## a-Al0.57La0.43O0.69N0.54
ML-r2SCAN+rVV10 results
remark: a learned potential made the glass
per-atom formation energy: -2.53 eV/atom

## Sr2CdS3 (space group Cc), Cd vacancy migration, ion charge: 2, path: the easiest
ML-HSE06 on a learned potential's paths results
diffusion barrier: 1.06 eV

## AlGaN2(100) [wurtzite (11-20)]/Lu2Ti2O7(110) interface
ML-r2SCAN+rVV10 with HSE06 band edges results
VBM of AlGaN2 relative to Lu2Ti2O7: 1.43 eV

## AgBiGe3Te5 (space group R3m)
ML-HSE results
estimated energy gap: 0.75 eV

## KSrLaV2O8 (space group R3m)
ML-r²SCAN results
static dielectric constant: 15.6

## a-ZrO2 covered by V3Si, with 2 O/nm² at the interface
ML-r²SCAN results
remark: a learned potential made the glass
unrelaxed interfacial separation energy per unit area: 3.48 J m⁻²

## Zr2N2Te (space group C2/c), (20-1) surface
an ML model of the study of adsorption in HSE06+D4 (starting from r2SCAN's structures) results
HSE06-D4 E_ad of H: 0.16 eV

## P63/mmc TaS2(0001) on P63/mmc MoS2(0001)
ML-r2SCAN+rVV10 with HSE06 band edges results
remark: this method failed a lab check
Schottky barrier height for electrons: 1.32 eV

## YZnAsO (space group P4/nmm), Zn-site Mn
ML-HSE results
remark: further charges may be stable
ε(0/-1) − E_v: 1.18 eV

## ZnIn2SnO6 (space group R3)
ML-r²SCAN results
electronic dielectric constant: 4.36

## amorphous Tm0.9Ba0.1O1.45 on GaN
ML-r2SCAN with hybrid band edges results
remark: a learned potential made the glass; this method failed a lab check; 4f levels left out
CBM of Tm0.9Ba0.1O1.45 relative to GaN: 1.48 eV

## Zr3GeO8 (space group I-42m), O-site N, in the growth that favours it most
ML-r2SCAN with HSE06 band edges results
remark: further charges may be stable
formation energy with the Fermi level at midgap: 2.10 eV

## La2MgSi2(110) surface (space group P4/mbm)
ML-GGA-PBEsol results
vacuum work function: 3.14 eV

## SrSc2Te4 (space group I422)
ML-r2SCAN+rVV10 results
remark: without LO-TO splitting
ω_max(Γ): 250 cm⁻¹

## InBi (indium bismuthide) (space group P4/nmm), pair of Bi_In and In_Bi antisite defects, charge: 0
ML-r2SCAN+rVV10 results
energy cost of swapping two nearby atoms: 0.75 eV

## amorphous ZrO2-doped TiO2 (19 mol% ZrO2)
ML-r2SCAN+rVV10 results
remark: a learned potential made the glass
per-atom formation energy: -3.37 eV/atom